Values estimated by a neural network for materials that may not exist.

* GeAsSe (space group C2/m): ML-r²SCANh energy of formation -0.2 eV/atom
* In₂AuCl₄ (space group P4/mmm, tetragonal): ML-r²SCAN+rVV10 energy of formation -0.9 eV/atom
* Ge–Sb–S glass (12 at.% Ge, 25 at.% Sb and 63 at.% S): ML-hybrid DFT (HSE06) (remark: a learned potential made the glass) predicted gap without tail states 2.7 eV
* bilayer FeC2N2S2: ML-r²SCAN+rVV10 (remark: this method failed a lab check) work of separation 0.22 J/m²